Estimated by a model fitted to DFT

## rhombohedral LaCuO₂(01-12)/cubic GaAs(110)
ML-r²SCAN+rVV10 results
work of separation per unit area: 0.66 J/m^2

## Chevrel-phase Mo₃Te₄(10-11)/hexagonal Tm(0001)
ML-r²SCAN+rVV10 results
work of separation per unit area: 2.49 J/m^2